Estimates, from a fitted model

Columns: ML-estimated lattice parameter c [Å]; ML-estimated polycrystalline bulk modulus [GPa]; ML-estimated Young's modulus [GPa]; ML-estimated highest zone-centre phonon frequency [cm⁻¹]; ML-estimated formation enthalpy per atom [eV/atom]
tetragonal La5Ge2In (I4/mcm): 10.2, 50, 67, 163, -0.71
tetragonal SrCd2Si2 (I4/mmm): 10.6, 56, 83, 338, -0.26
tetragonal DyMn2P2 (I4/mmm): 7.6, 90, 144, 364, -1.03
tetragonal BaCoB3 (I4mm): 8.9, 100, 175, 849, -0.31
tetragonal Er0.5Lu0.5ZrSb (I4/mmm): 16.3, 80, 105, 197, -0.89
tetragonal BaNdAl2O5 (P4/mmm): 9.2, 150, 221, 775, -3.52
Tl2NiSnSe4 (I-4): 7.1, 28, 33.4, 251, -0.39
rhombohedral LaZn3Sb3 (R-3): 13.6, 54, 73, 198, -0.49
hexagonal Yb2Al15Ru3 (P6_3/mcm): 7.4, 110, 162, 411, -0.47
hexagonal EuZn2 (P6/mmm): 5.7, 42, 51, 173, -0.34
tetragonal GdNi2B2N (I4/mmm): 9.5, 190, 229, 915, -0.76
trigonal Ba2InSn0.6Ir0.4O6 (P-3m1): 11.1, 140, 160, 745, -2.35
hexagonal Zr2Al0.6Bi0.4C (P6_3/mmc): 17.7, 130, 210, 560, -0.85
Zr2CrB2 (P4/mbm): 3.23, 190, 325, 647, -0.68
tetragonal Ca0.97Mg0.03Ge2Au2 (I4/mmm): 10.9, 80, 58, 226, -0.41
rhombohedral KPdF6 (R-3): 8.7, 23, 28.7, 557, -1.74